Rough figures, taken from calculations and perturbed at random.

The approximate r²SCAN prediction for the segregation energy (from the interior of Si) of C substituting for Ge or Si at the Ge/Si(001) heterointerface (1.69×10¹⁴ per cm²) is 0.03 eV.
The approximate HSE06+SOC shift of the electron barrier for Ga in a void of the film (site 2, with 1 Ti and 5 Ge as neighbours) at a contact of amorphous Ti0.50Ge0.50 on Ge, sample 1 is -0.23 eV.
Our approximate HSE06 estimate of the binding energy (positive if they attract) (between neutral defects) for interstitial N next to B on the Ga site (N_{i}–B_{Ga}) in α-gallium(III) nitride is 2.02 eV.
The transition level above valence band (+1/0) that approximate PBE0 assigns to Lu on the Hf site (LuHf) in hafnium dioxide (Pca21) (remark: the host may rearrange around Lu_Hf(+1)) is 1.53 eV.
Approximate r2SCAN+rVV10 work of separation for an orthorhombic SrSnO3(010)/cubic CaS(100) junction: about 2.14 J/m².
Approximate r²SCAN puts the migration barrier (in all three dimensions) for Ti-vacancy-assisted migration of Ti-site Al in titania (P42/mnm, rutile, net charge -5) (remark: The guest and the vacancy have formal charges of one sign, so they may repel, and be kept together only by the definition) at about 1.9 eV.
